Surrogate-model predictions for known or invented materials.

cubic KZnF3(110) grown on rhombohedral RbDyS2(10-14) was studied in ML-r²SCAN+rVV10 with HSE06 band edges (remark: 4f levels left out), where its valence-band edge of KZnF3 above that of RbDyS2 equals -3.9 eV.
hexagonal ZnO(11-20) grown on tetragonal Sm2O2Te(101), fit 2 was studied in ML-r²SCAN+rVV10 with HSE06 band edges (remark: 4f levels left out), where its valence-band edge of ZnO above that of Sm2O2Te equals -2.0 eV.
Within ML-r²SCAN+rVV10 with HSE06 band edges, matlockite-type CaHBr(001) grown on rhombohedral RbLaSe2(10-14), fit 2 is found to have a valence-band edge of CaHBr above that of RbLaSe2 of -2.2 eV.
sillenite-type Bi12SiO20(100) grown on cubic GeTe(111) was studied in ML-r²SCAN+rVV10 with HSE06 band edges, where its valence-band edge of Bi12SiO20 above that of GeTe equals -3.0 eV.
Within ML-r²SCAN+rVV10 with HSE06 band edges, Fm-3m LiF(100) on I-42d CuGaS2(110) is found to have a valence-band edge of LiF above that of CuGaS2 of -4.8 eV.
monoclinic AlGa3N4(010) [wurtzite (11-20)] grown on SiO2(110) [I-42d] was studied in ML-r²SCAN+rVV10 with HSE06 band edges, where its valence-band edge of AlGa3N4 above that of SiO2 equals 2.4 eV.
Within ML-r²SCAN+rVV10 with HSE06 band edges, rhombohedral AlF3(10-14) grown on rhombohedral Al2O3(0001) is found to have a valence-band edge of AlF3 above that of Al2O3 of -3.3 eV.
monoclinic Bi2In4S9(001) grown on orthorhombic AlGaN2(010) [wurtzite (10-10)] was studied in ML-r²SCAN+rVV10 with HSE06 band edges, where its valence-band edge of Bi2In4S9 above that of AlGaN2 equals 0.5 eV.
P42/mnm SnO2(100) on Pmmm KAuO2(011) was studied in ML-r²SCAN+rVV10 with HSE06 band edges, where its valence-band edge of SnO2 above that of KAuO2 equals -1.2 eV.
Within ML-r²SCAN+rVV10 with HSE06 band edges, cubic MgAl2O4(110) grown on cubic MnS(100) is found to have a valence-band edge of MgAl2O4 above that of MnS of -3.1 eV.
Within ML-r²SCAN+rVV10 with HSE06 band edges, Pm-3m ScF3(110) on P63mc BeO(10-10) is found to have a valence-band edge of ScF3 above that of BeO of -2.7 eV.
Within ML-r²SCAN+rVV10 with HSE06 band edges, rhombohedral GeTe(11-20) grown on rhombohedral RbSmO2(10-14), fit 2 (remark: 4f levels left out) is found to have a valence-band edge of GeTe above that of RbSmO2 of 2.0 eV.
R-3 CaPdF6(01-12) on I-42m Cu2WS4(001) was studied in ML-r²SCAN+rVV10 with HSE06 band edges, where its valence-band edge of CaPdF6 above that of Cu2WS4 equals -3.2 eV.
cubic Cs2TeCl6(110) grown on wolframite-type InNbO4(110) was studied in ML-r²SCAN+rVV10 with HSE06 band edges, where its valence-band edge of Cs2TeCl6 above that of InNbO4 equals 0.7 eV.
Within ML-r²SCAN+rVV10 with HSE06 band edges, Pnma SrIn2O4(001) on P21/c La2SiO5(10-1) is found to have a valence-band edge of SrIn2O4 above that of La2SiO5 of 0.1 eV.
zinc-blende BN(100) grown on orthorhombic SrZnO2(001) was studied in ML-r²SCAN+rVV10 with HSE06 band edges, where its valence-band edge of BN above that of SrZnO2 equals 1.2 eV.
Within ML-r²SCAN+rVV10 with HSE06 band edges, monoclinic NiWO4(120) grown on orthorhombic K2S3(110) is found to have a valence-band edge of NiWO4 above that of K2S3 of -2.3 eV.
Within ML-r²SCAN+rVV10 with HSE06 band edges, cubic RuTe2(100) grown on cubic Bi4Si3O12(100) is found to have a valence-band edge of RuTe2 above that of Bi4Si3O12 of 1.8 eV.
Within ML-r²SCAN+rVV10 with HSE06 band edges, P42/nmc Zn3P2(101) on Pm-3m Ca3SnO(110) is found to have a valence-band edge of Zn3P2 above that of Ca3SnO of -0.9 eV.
cubic SiGe(110) grown on tetragonal CdSnP2(110) was studied in ML-r²SCAN+rVV10 with HSE06 band edges, where its valence-band edge of SiGe above that of CdSnP2 equals 0.7 eV.
Within ML-r²SCAN+rVV10 with HSE06 band edges, monoclinic La2SiO5(100) grown on tetragonal InGaAs2(100) [zincblende (110)] is found to have a valence-band edge of La2SiO5 above that of InGaAs2 of -3.0 eV.
orthorhombic KAuO2(011) grown on anti-K2NiF4-type Ca4P2O(001) was studied in ML-r²SCAN+rVV10 with HSE06 band edges, where its valence-band edge of KAuO2 above that of Ca4P2O equals -2.1 eV.
hexagonal BN(0001) grown on BaN6(011) [Fddd] was studied in ML-r²SCAN+rVV10 with HSE06 band edges, where its valence-band edge of BN above that of BaN6 equals 0.2 eV.
Within ML-r²SCAN+rVV10 with HSE06 band edges, hexagonal CaAgP(10-10) grown on monoclinic MgGeO3(11-1) is found to have a valence-band edge of CaAgP above that of MgGeO3 of 4.4 eV.